Formula  Symmetry  Method  Hole mass [m_e]
LaB3O6  R3  ML-r2SCAN  2.88
SrGe2O5  P-1  ML-r2SCAN  3.6